Neural-network predictions for materials that may not exist (not simulated directly).

amorphous Ni74Al26; ML-DFT-r2SCAN (remark: a learned potential made the glass); formation energy -0.26 eV/atom
cubic Ag3Sn2Si3P6 (space group #217), O(P) defect, in the growth that favours it most; ML-r²SCAN with HSE06 band edges (remark: further charges may be stable); formation energy with Fermi level in mid gap 2.27 eV
monoclinic Sc3In2GaSe9 (space group #9); ML-r²SCAN and r²SCAN+rVV10; static permittivity 14.3
orthorhombic MgSiN2 (space group #33), Si(i) defect, in the growth that favours it most; ML-r²SCAN with HSE06 band edges (remark: further charges may be stable); formation energy with Fermi level in mid gap 7.52 eV
Ba3Y2ScN3O3 (space group P1); ML-DFT-r2SCAN; electronic permittivity by r2SCAN 5.63
interface of LaAl0.25Sc0.75O3 with CaZr0.25Ti0.75O3, pseudomorphic on CaHfO3(001); an ML model of a dielectric-dependent hybrid + SOC (remark: this method failed a lab check); hole barrier from the first layer into the second 0.08 eV
amorphous Ge26As23Te51; ML-r²SCAN+D3 (remark: a learned potential made the glass); formation energy 0.08 eV/atom
rhombohedral Li3Hf7Ir7Ni3Ga3Sb4 (space group #146); ML-DFT-r2SCAN; bulk modulus 164 GPa